# Machine-learning estimates

Compound, Symmetry, System, Theory, Remark, Result
film of ScRh on β-Ga2O3 (-201), -, -, ML-r²SCAN, -, interfacial energy -2.19 J m-2
interface between crystalline Pd3Ir and amorphous Al2O3, -, -, ML-r²SCAN, a learned potential made the glass, rigid work of separation 1.11 J m-2
Cu9 In3 Sc4, P4/mmm, (101) surface, ML-r²SCAN, -, vacuum work function 3.88 eV
"AlGaAs (Al content 62.5%)/Al0.375Ga0.625As0.9375P0.0625 heterojunction, strained to GaAs (001)", -, -, ML-HSE06 + SOC, this method failed a lab check, Ec(Al0.375Ga0.625As0.9375P0.0625) - Ec(Al0.625Ga0.375As) 0.03 eV
Pb3PtAu2, P2/c, -, ML-r²SCAN, -, shear modulus 17.9 GPa
film of SrTiO3 (100) on InGaO3 (11-20), -, -, ML-r²SCAN+rVV10 with HSE06 band edges, -, Ev(SrTiO3) - Ev(InGaO3) 0.42 eV
"Sb–Se–S glass (12 at.% Sb, 53 at.% Se and 35 at.% S)", -, -, ML-r²SCAN with HSE06's shift, a learned potential made the glass; this method failed a lab check, estimated optical gap E_opt from Tauc extrapolation 1.49 eV
Zr(0001) on Sn-ended CaSnO3(010) (orthorhombic perovskite structure), -, -, ML-r²SCAN+rVV10 with HSE06 band edges, -, n-SBH 0.49 eV
Al1 Ga3 In2 O15 Pt2 Zr1, P21/c, -, ML-r²SCAN+U, -, ΔHf -2.10 eV/atom
"TiRu (100) contact on BaCu2Se2 (100), coincidence cell 2", -, -, ML-r²SCAN+rVV10 with HSE06 band edges, this method failed a lab check, n-SBH 0.75 eV
Be8 Na6 O11, P-1, -, ML-HSE06, -, estimated energy gap 5.34 eV
"CaSnO3/Sr0.5Pb0.5Sn0.75Ge0.25O3 heterojunction, strained to KSbO3 (001)", -, -, an ML model of a dielectric-dependent hybrid + SOC, this method failed a lab check, Ec(Sr0.5Pb0.5Sn0.75Ge0.25O3) - Ec(CaSnO3) -0.64 eV